A fitted model's guesses:

With ML-r2SCAN, we obtain for glassy La21.4Zr12.9Ge2.6O63.1 (remark: a learned potential made the glass) a static dielectric constant of 24.
Calculations on Ba3Ni(OH)6Br2 (R-3m) with ML-r2SCAN+U+rVV10 yield a bulk modulus of 38 GPa.
Calculations on the In0.25Ga0.75As0.125P0.875/Ge interface, strained to AlAs0.9375Sb0.0625 (001) with ML-HSE06 + spin-orbit coupling (remark: this method failed a lab check) yield a hole barrier from the first layer into the second of -0.8 eV.
Calculations on Ni2HfSi (Fm-3m, no. 225) with ML-r2SCAN yield a resistivity at 300 K of 68 μΩ cm.
With ML-r2SCAN+rVV10, we obtain for the IrO2(110)/ML SnO junction a unrelaxed work of separation of 2.1 J/m².
With ML-r2SCAN+rVV10 with HSE06 band edges, we obtain for the In(001)/ML BiOI junction (remark: this method failed a lab check) an electron barrier of -0.4 eV.
With ML-r2SCAN+rVV10, we obtain for Re(0001) on ZrSiO4(100) (zircon structure) (remark: this method failed a lab check) a work of separation of 1.1 J/m².
With ML-r2SCAN+rVV10, we obtain for Na2Pb3S4(31-2) (C2/m, no. 12) an ionization potential of 4.5 eV.
Calculations on amorphous Ge24As66Ga10 with ML-r2SCAN with HSE06's shift (remark: a learned potential made the glass; this method failed a lab check) yield a predicted Tauc gap of 0.8 eV.
Calculations on ZnV2N4(02-21) (R-3, no. 148) (from the bulk band edges) with ML-HSE06 yield an ionization potential of 6.3 eV.
Calculations on the Ga impurity in Ag at T = 450 K with ML-r2SCAN yield a free energy of segregation to grain boundaries of -0.2 eV.
With ML-r2SCAN+rVV10, we obtain for FrRbAu4Ge2 (I-4m2, no. 119) a mean electron effective mass of 0.3 electron masses.
Calculations on La2Te5O13(010) (P-1, no. 2) with ML-r2SCAN+rVV10 yield an ionization potential of 6.2 eV.
Calculations on Al0.5Ga0.5As/InP on GaAs(001) with ML-HSE06 + spin-orbit coupling (remark: this method failed a lab check) yield an electron barrier from the first layer into the second of -0.6 eV.
Calculations on the (201) surface of SrP2O6 (Pnma) with ML-r2SCAN+rVV10 yield a surface energy of 0.7 J/m².
With ML-r2SCAN+rVV10, we obtain for a film of rock-salt LiI(100) on scheelite-type ZrGeO4(001) (remark: this method failed a lab check) a work of separation of 0.6 J/m².
With ML-HSE06, we obtain for a Cl atom occupying an O lattice site in trigonal ZrMo2O8 (P-31c, no. 163) (remark: further charges may be stable) a transition level above valence band (+1/0) of 3.6 eV.
Calculations on PtIn2 in contact with H-terminated diamond(111) with ML-r2SCAN with HSE06 band edges (remark: this method failed a lab check) yield an electron barrier of 4.8 eV.
With ML-HSE06, we obtain for BaCaMgWO6 (P1, no. 1) a predicted band gap of 4.6 eV.
Calculations on Pnma LaGaO3(100) on Pca21 ZrO2(100) with ML-r2SCAN+rVV10 with HSE06 band edges yield a valence offset (film less substrate) of 0.0 eV.
With ML-r2SCAN with hybrid band edges, we obtain for amorphous Al0.8B0.2O0.6N0.6 on GaN (remark: a learned potential made the glass; this method failed a lab check) an electron barrier of 2.2 eV.
With ML-PBEsol, we obtain for La4Se (P-3m1) a predicted band gap of 0.0 eV.
Calculations on InAl2CrS6(10-1) (C2/c, no. 15) with ML-r2SCAN+rVV10 yield an ionization potential of 6.4 eV.
With ML-r2SCAN+D4, we obtain for SbAsSeS2 (Pnma, no. 62) a bulk modulus of 23 GPa.